Estimated by a model fitted to DFT

Formula  Method  Remark  Interfacial work of separation [J m-2]
hexagonal Ta4AlC3(0001)/NaCl-type InTe(100) stack  surrogate r2SCAN+rVV10  -  2.34
orthorhombic ZrPtGe(100)/full-Heusler Co2MnGe(100) stack  surrogate r2SCAN+rVV10  -  4.51
tetragonal MoO2(101)/tetragonal TiSb2(110) stack  surrogate r2SCAN+rVV10  -  2.12
tetragonal PdHg(110)/trigonal Sm2O2S(0001) stack  surrogate r2SCAN+rVV10  this method failed a lab check: work of separation  0.73
orthorhombic Pt2Ge3(001)/cubic SrF2(111) stack  surrogate r2SCAN+rVV10  this method failed a lab check: work of separation  0.43
trigonal Ta2C(10-10)/tetragonal SrHBr(001) stack  surrogate r2SCAN+rVV10  this method failed a lab check: work of separation  0.8
rhombohedral Sb2Te2Se(0001)/monoclinic ZrS3(001) stack  surrogate r2SCAN+rVV10  -  0.3
cubic HoTe(100)/hexagonal PdTe(10-10) stack  surrogate r2SCAN+rVV10  -  1.09